Estimated by a model fitted to DFT

{"formula": "GaInO4Zn", "sg": "P2/m, #10", "case": "beryllium–vacancy complex (Be_{In}–v_{Ga}), chemically ordered alloy", "xc": "surrogate HSE06", "binding energy (Be_{In}^{+} + v_{Ga}^{0} → (Be_{In}–v_{Ga})^{+}, positive if bound) [eV]": 1.05}
{"formula": "monoclinic HfO2", "sg": "P21/c, #14", "case": "diffusion of interstitial copper, charge state -1", "xc": "ML-estimated r2SCAN", "migration barrier [eV]": 1.95}